Learned estimates of DFT results:

Crystal; Symmetry; Method; ΔE_f [eV atom⁻¹]
Tl2HgO2; C2/m; ML-r²SCAN; -0.62